{"formula": "(10-10) hexagonal TiHg2 surface", "sg": "P6_3/mmc", "xc": "an ML model of the study of adsorption in HSE06+D4 (starting from r2SCAN+rVV10's structures)", "adsorption energy of CO by HSE06+D4 [eV]": -1.90}
{"formula": "(001) orthorhombic Sc4CuGa3 surface", "sg": "Pmm2", "xc": "ML-r²SCAN", "adsorption energy of F by r2SCAN [eV]": -2.47}
{"formula": "(102) tetragonal NiFeZn2 surface", "sg": "P4/mmm", "xc": "ML-RPBE", "adsorption energy of H by RPBE [eV]": -0.51}
{"formula": "(100) cubic HfBi surface", "sg": "Fm-3m", "xc": "ML-RPBE", "adsorption energy of O by RPBE [eV]": -1.65}
{"formula": "(130) orthorhombic ScTi4N6 surface", "sg": "Cmcm", "xc": "ML-RPBE", "adsorption energy of CO by RPBE [eV]": -0.96}
{"formula": "(010) orthorhombic Zn2Pd5In surface", "sg": "Pbam", "xc": "ML-RPBE", "adsorption energy of CO by RPBE [eV]": -1.08}
{"formula": "(001) tetragonal Mg5GeSe4 surface", "sg": "I4/m", "xc": "ML-r²SCAN", "adsorption energy of F by r2SCAN [eV]": -1.02}
{"formula": "(101) tetragonal Y2MnFe3 surface", "sg": "P4_2/nnm", "xc": "ML-RPBE", "adsorption energy of H by RPBE [eV]": -0.73}
{"formula": "(100) triclinic LiSc3MgSi2S7 surface", "sg": "P1", "xc": "an ML model of the study of adsorption in HSE06 (starting from r2SCAN's structures)", "adsorption energy of H by HSE06 [eV]": -0.08}
{"formula": "(301) tetragonal LiTiO2 surface", "sg": "I4_1/amd", "xc": "ML-RPBE", "adsorption energy of C by RPBE [eV]": 3.67}
{"formula": "(100) orthorhombic ordered Rb2S2.5Se0.5 surface", "sg": "Cmmm", "xc": "ML-RPBE", "adsorption energy of H by RPBE [eV]": 0.38}
{"formula": "(001) tetragonal Hf2As surface", "sg": "I4_1/amd", "xc": "ML-RPBE", "adsorption energy of OH by RPBE [eV]": -1.64}
{"formula": "(100) tetragonal CoNbO4 surface", "sg": "I4_1md", "xc": "an ML model of the study of adsorption in HSE06 (starting from r2SCAN's structures)", "adsorption energy of H by HSE06 [eV]": -2.13}
{"formula": "Ti2B2N", "sg": "R-3m", "case": "(01-15) surface", "xc": "ML-r²SCAN", "adsorption energy of H by r2SCAN [eV]": -0.79}
{"formula": "(100) orthorhombic Mo2Co5Ni5 surface", "sg": "Pbcm", "xc": "an ML model of the study of adsorption in HSE06+D4 (starting from r2SCAN's structures)", "adsorption energy of O by HSE06+D4 [eV]": -0.91}
{"formula": "(100) monoclinic Ag3Ca2Te4 surface", "sg": "C2/c", "xc": "an ML model of the study of adsorption in HSE06 (starting from r2SCAN+rVV10's structures)", "adsorption energy of H by HSE06 [eV]": 0.03}